Compound  Functional  Remark  Result
In0.875Al0.0625Ga0.0625P/Zn0.6875Cd0.3125Se0.25Te0.75 heterojunction (substrate: Zn0.5Cd0.5Se(001))  ML-HSE06+SOC  this method failed a lab check  CBM of Zn0.6875Cd0.3125Se0.25Te0.75 relative to In0.875Al0.0625Ga0.0625P 0.51 eV
ZnSe/Zn0.3125Mg0.6875S0.875Se0.125 heterojunction (substrate: Zn0.5625Mg0.4375S(001))  ML-HSE06+SOC  this method failed a lab check  CBM of Zn0.3125Mg0.6875S0.875Se0.125 relative to ZnSe 0.28 eV
Si0.34375Ge0.625Sn0.03125/AlAs heterojunction (substrate: InP(001))  ML-HSE06+SOC  this method failed a lab check  CBM of AlAs relative to Si0.34375Ge0.625Sn0.03125 0.31 eV
InxGa1−xAs (x = 0.5)/In0.375Ga0.625As0.375P0.625 heterojunction (substrate: Ge(110))  ML-HSE06+SOC  this method failed a lab check  CBM of In0.375Ga0.625As0.375P0.625 relative to In0.5Ga0.5As 0.31 eV
Cd0.4375Mg0.5625S0.9375Se0.0625/In0.8125Al0.1875As0.25P0.75 heterojunction (substrate: GaAs(001))  ML-HSE06+SOC  this method failed a lab check  CBM of In0.8125Al0.1875As0.25P0.75 relative to Cd0.4375Mg0.5625S0.9375Se0.0625 -0.02 eV
AlxGa1−xN (x = 0.75)/InxAl1−xN (x = 0.125) heterojunction (substrate: GaN(0001))  ML-HSE06+SOC  this method failed a lab check  CBM of In0.125Al0.875N relative to Al0.75Ga0.25N -0.31 eV
GaSb/Al0.5Ga0.5As0.3125Sb0.6875 on InSb(110)  ML-HSE06+SOC  this method failed a lab check  CBM of Al0.5Ga0.5As0.3125Sb0.6875 relative to GaSb 0.13 eV
AlAs1−xSbx (x = 0.75)/In0.125Al0.875As0.5Sb0.5 heterojunction (substrate: GaSb(001))  ML-HSE06+SOC  this method failed a lab check  CBM of In0.125Al0.875As0.5Sb0.5 relative to AlAs0.25Sb0.75 -0.09 eV
In0.25Al0.125Ga0.625As/In0.875Ga0.125P on In0.81Al0.19As(001)  ML-HSE06+SOC  this method failed a lab check  CBM of In0.875Ga0.125P relative to In0.25Al0.125Ga0.625As 0.18 eV
ZnxMg1−xSe (x = 0.75)/InxGa1−xP (x = 0.3125) heterojunction (substrate: InAs(110))  ML-HSE06+SOC  this method failed a lab check  CBM of In0.3125Ga0.6875P relative to Zn0.75Mg0.25Se -0.29 eV
InxAl1−xAs (x = 0.5625)/GaSb heterojunction (substrate: InP(110))  ML-HSE06+SOC  this method failed a lab check  CBM of GaSb relative to In0.5625Al0.4375As 0.30 eV
InxAl1−xAs (x = 0.75)/MgS1−xTex (x = 0.6875) heterojunction (substrate: CdTe(001))  ML-HSE06+SOC  this method failed a lab check  CBM of MgS0.3125Te0.6875 relative to In0.75Al0.25As 1.41 eV
Zn0.8125Mg0.1875Te/Hg0.125Cd0.875Se on CdSe(001)  ML-HSE06+SOC  this method failed a lab check  CBM of Hg0.125Cd0.875Se relative to Zn0.8125Mg0.1875Te -1.52 eV
GaAs1−xPx (x = 0.625)/InxGa1−xP (x = 0.4375) heterojunction (substrate: GaAs(001))  ML-HSE06+SOC  this method failed a lab check  CBM of In0.4375Ga0.5625P relative to GaAs0.375P0.625 -0.01 eV
MgS1−xTex (x = 0.5)/In0.625Al0.375As0.8125Sb0.1875 heterojunction (substrate: In0.875Ga0.125P(001))  ML-HSE06+SOC  this method failed a lab check  CBM of In0.625Al0.375As0.8125Sb0.1875 relative to MgS0.5Te0.5 -0.83 eV
In0.5Ga0.5P/Al0.375Ga0.625P on GaAs(001)  ML-HSE06+SOC  this method failed a lab check  CBM of Al0.375Ga0.625P relative to In0.5Ga0.5P -0.22 eV
Zn0.1875Cd0.8125Se/GaAs0.5Sb0.5 on InP(001)  ML-HSE06+SOC  this method failed a lab check  CBM of GaAs0.5Sb0.5 relative to Zn0.1875Cd0.8125Se 0.44 eV
Ge/In0.75Ga0.25As0.875P0.125 heterojunction (substrate: InAs(001))  ML-HSE06+SOC  this method failed a lab check  CBM of In0.75Ga0.25As0.875P0.125 relative to Ge -0.01 eV
In0.375Al0.25Ga0.375As/InxGa1−xSb (x = 0.3125) heterojunction (substrate: InP(001))  ML-HSE06+SOC  this method failed a lab check  CBM of In0.3125Ga0.6875Sb relative to In0.375Al0.25Ga0.375As 0.39 eV
Al0.1875Ga0.8125As0.8125Sb0.1875/Si0.125Ge0.875 on AlAs0.875Sb0.125(001)  ML-HSE06+SOC  this method failed a lab check  CBM of Si0.125Ge0.875 relative to Al0.1875Ga0.8125As0.8125Sb0.1875 -0.14 eV
InAs1−xPx (x = 0.625)/In0.3125Ga0.6875As0.25Sb0.75 heterojunction (substrate: GaSb(001))  ML-HSE06+SOC  this method failed a lab check  CBM of In0.3125Ga0.6875As0.25Sb0.75 relative to InAs0.375P0.625 0.24 eV
In0.125Al0.3125Ga0.5625N/AlxGa1−xN (x = 0.25) heterojunction (substrate: ZnO(0001))  ML-HSE06+SOC  this method failed a lab check  CBM of Al0.25Ga0.75N relative to In0.125Al0.3125Ga0.5625N 0.25 eV
In0.5Ga0.5As0.9375Sb0.0625/Al0.5625Ga0.4375As0.625Sb0.375 heterojunction (substrate: InP(001))  ML-HSE06+SOC  this method failed a lab check  CBM of Al0.5625Ga0.4375As0.625Sb0.375 relative to In0.5Ga0.5As0.9375Sb0.0625 0.93 eV
GaAs0.8125Sb0.1875/GaAs0.625P0.125Sb0.25 on In0.1875Al0.8125As(001)  ML-HSE06+SOC  this method failed a lab check  CBM of GaAs0.625P0.125Sb0.25 relative to GaAs0.8125Sb0.1875 0.11 eV
ZnxCd1−xTe (x = 0.625)/In0.625Ga0.375As0.125P0.875 heterojunction (substrate: InP(110))  ML-HSE06+SOC  this method failed a lab check  CBM of In0.625Ga0.375As0.125P0.875 relative to Zn0.625Cd0.375Te -0.78 eV
In0.3125Ga0.6875As0.75Sb0.25/In0.625Al0.1875Ga0.1875As heterojunction (substrate: InP(001))  ML-HSE06+SOC  this method failed a lab check  CBM of In0.625Al0.1875Ga0.1875As relative to In0.3125Ga0.6875As0.75Sb0.25 0.00 eV
CdS1−xSex (x = 0.6875)/GaAs1−xPx (x = 0.75) heterojunction (substrate: In0.375Al0.625As(001))  ML-HSE06+SOC  this method failed a lab check  CBM of GaAs0.25P0.75 relative to CdS0.3125Se0.6875 0.56 eV
Si0.75Ge0.25/Zn0.625Cd0.375Se on InP(110)  ML-HSE06+SOC  this method failed a lab check  CBM of Zn0.625Cd0.375Se relative to Si0.75Ge0.25 0.19 eV
InP/Al0.75Ga0.25Sb on InAs(001)  ML-HSE06+SOC  this method failed a lab check  CBM of Al0.75Ga0.25Sb relative to InP 0.93 eV
GaAs0.5625Sb0.4375/CdS0.5625Se0.4375 on GaAs(110)  ML-HSE06+SOC  this method failed a lab check  CBM of CdS0.5625Se0.4375 relative to GaAs0.5625Sb0.4375 -0.60 eV
In0.4375Al0.3125Ga0.25As/InxAl1−xAs (x = 0.3125) heterojunction (substrate: InP(110))  ML-HSE06+SOC  this method failed a lab check  CBM of In0.3125Al0.6875As relative to In0.4375Al0.3125Ga0.25As 0.41 eV
GaAs0.25Sb0.75/AlSb on InP(110)  ML-HSE06+SOC  this method failed a lab check  CBM of AlSb relative to GaAs0.25Sb0.75 0.02 eV